ML-r²SCAN+rVV10 with HSE06 band edges predicts that a film of hexagonal perovskite Ba₅Nb₄O₁₅(0001) on trigonal hafnium disulfide (0001) has a valence-band edge of Ba₅Nb₄O₁₅ above that of HfS₂ of 0.56 eV.
ML-r2SCAN meta-GGA predicts that crystalline MoTiN₂ on a silica substrate (remark: a learned potential made the glass; this method failed a lab check) has an effective work function of 3.60 eV.